These calculated values have been blurred a little, so none is exact

We ran approximate r²SCAN on Sn migration by the interstitial mechanism in Si2N2O (Cmc21) (orthorhombic, charge 0) and found that its migration barrier (along [0 0 1]) is 1 eV.
We ran approximate HSE06 on Feᵢ migration in rhombohedral LaAlO₃ (R3̄c) (charge state 0) (remark: At the highest saddle the closed shell isn't the lowest electronic state; If the spin changes on the way, to 2 unpaired electrons, the barrier in r2SCAN could be as low as 1.96 eV; If the spin changes on the way, to 2 unpaired electrons, the barrier in HSE06 could be as low as 1.80 eV) and found that its migration barrier (in all three dimensions) is 2.54 eV.